ML estimates for materials that may not exist:

Within ML-r2SCAN+rVV10, C6H14LiClN2O4 [P2_1/m, No. 11] is found to have a mh of 10 m₀.
Within ML-r2SCAN, AlV6S12 [Imm2, No. 44] is found to have a mh of 5 m₀.
Within ML-r2SCAN+rVV10, P13H17I3O4 [P-1, No. 2] is found to have a mh of 4 m₀.
La4ThSe4S4 [I-4, No. 82] was studied in ML-r2SCAN+rVV10, where its mh equals 1.1 m₀.
Within ML-r2SCAN, Na4Si3S8 [C2/c, No. 15] is found to have a mh of 4 m₀.
Within ML-r2SCAN, BaNaMo2IO11 [P21/m] is found to have a mh of 7 m₀.
Within ML-r2SCAN, PtMnF6 [C2, No. 5] is found to have a mh of 7 m₀.
Hf13H26C16N6O10 [P-1, No. 2] was studied in ML-r2SCAN+rVV10, where its mh equals 3.2 m₀.
Within ML-r2SCAN, InTiO2N [P2_1, No. 4] is found to have a mh of 2.1 m₀.
Within ML-r2SCAN, Ga2ScBiO6 [Fm-3m, No. 225] is found to have a mh of 1.5 m₀.
Within ML-HSE06 with spin-orbit coupling where it matters, averaged at 300 K, over all directions, RbNbSe2 [R3m, No. 160] (carriers: holes) is found to have a direction-averaged hole mass from HSE06 of 0.7 m₀.
Ca2PtTiO6 [P1, No. 1] was studied in ML-r2SCAN+rVV10, where its mh equals 2.7 m₀.
Within ML-r2SCAN, TiZrN2O [P2_1/m, No. 11] is found to have a mh of 0.8 m₀.
Within ML-r2SCAN+rVV10, CsScCl2F2 [P4/mmm, No. 123] is found to have a mh of 1.9 m₀.
Within ML-r2SCAN+U, CaPtTeO6 [P312, No. 149] is found to have a mh of 4 m₀.
Within ML-r2SCAN, CuGaSi2N4 [I-4, No. 82] is found to have a mh of 2.8 m₀.